Estimated by a model fitted to DFT

crystal & functional & remark & work of separation [J m⁻²] \\
\hline
orthorhombic Ag$_{2}$BaSnS$_{4}$(100)/monoclinic As$_{2}$Te$_{3}$(001) interface & ML-estimated r²SCAN+rVV10 & - & 0.32 \\
rhombohedral SrSn$_{2}$As$_{2}$(0001)/rhombohedral RbSmSe$_{2}$(0001) interface & ML-estimated r²SCAN+rVV10 & this method failed a lab check: work of separation & 0.27 \\
F-43m CdS(111)A on P-3m1 BaMg2Bi2(0001) & ML-estimated r²SCAN+rVV10 & - & 0.92 \\
double perovskite Ca$_{3}$WO$_{6}$(001)/orthorhombic TlF(001) interface & ML-estimated r²SCAN+rVV10 & - & 1.21 \\
Ia-3 La2O3(110) on R-3 CaSnO3(10-14) & ML-estimated r²SCAN+rVV10 & - & 1.42 \\
hexagonal C(0001)/P-Ti$_{3}$AlC(100) interface & ML-estimated r²SCAN+rVV10 & - & 0.86 \\
P63/mmc C(0001) on R-3m KHoS2(10-14) & ML-estimated r²SCAN+rVV10 & this method failed a lab check: work of separation & 0.24 \\
Ca(111) on Al2O3(100) (β-gallia structure) & ML-estimated r²SCAN+rVV10 & this method failed a lab check: a work of adhesion's change between two substrates & 0.45 \\
Fm-3m PtSn2(111) on P21 Te2O5(100) & ML-estimated r²SCAN+rVV10 & this method failed a lab check: work of separation & 1.72 \\
tetragonal CdAs$_{2}$(100)/orthorhombic BaCu$_{2}$S$_{2}$(101) interface & ML-estimated r²SCAN+rVV10 & - & 0.77 \\
Cu$_{3}$Au(111) deposited on TiAl-terminated antiperovskite-type Ti$_{3}$AlC(111) & ML-estimated r²SCAN+rVV10 & this method has passed no lab check, and failed one on pairs that react & 3.59 \\
Pm-3m ScRh3(100) on Fm-3m YB12(110) & ML-estimated r²SCAN+rVV10 & - & 4.76 \\
Pnma NiSi(111) on P4/nmm BaHCl(001) & ML-estimated r²SCAN+rVV10 & this method failed a lab check: work of separation & 0.66 \\
cubic ScAs(100)/monoclinic Nb$_{6}$C$_{5}$(021) interface & ML-estimated r²SCAN+rVV10 & - & 1.76 \\
tetragonal FePt(101)/tetragonal TiAl$_{3}$(001) interface & ML-estimated r²SCAN+rVV10 & - & 4.12 \\
Y(0001) deposited on scheelite-type SrMoO$_{4}$(001) & ML-estimated r²SCAN+rVV10 & this method failed a lab check: a work of adhesion's change between two substrates & 2.07 \\
cubic CdSe(100)/rhombohedral KPrS$_{2}$(10-14) interface & ML-estimated r²SCAN+rVV10 & - & 0.64 \\
P-3m1 Co2AlSi2(0001) on P4mm BaTiO3(100) & ML-estimated r²SCAN+rVV10 & this method failed a lab check: work of separation & 1.3 \\
orthorhombic Y$_{4}$C$_{5}$(010)/cubic Li$_{2}$AgSb(110) interface & ML-estimated r²SCAN+rVV10 & this method failed a lab check: work of separation & 1.55 \\
R-3c InBO3(10-14) on Pca21 HfO2(100) & ML-estimated r²SCAN+rVV10 & - & 1.38 \\
F-43m GaAs(110) on Pm-3m CsCl(100) & ML-estimated r²SCAN+rVV10 & - & 0.52 \\
trigonal Zr$_{5}$Te$_{6}$(10-11)/β-ThCl$_{4}$(101) interface & ML-estimated r²SCAN+rVV10 & this method failed a lab check: work of separation & 0.35 \\
Ag(111) deposited on Sc-terminated aluminium diboride-type ScB$_{2}$(0001) & ML-estimated r²SCAN+rVV10 & this method has passed no lab check, and failed one on pairs that react & 2.75 \\
CrSi2-type TaGe$_{2}$(0001)/hexagonal YGa$_{2}$(11-20) interface & ML-estimated r²SCAN+rVV10 & - & 2.84 \\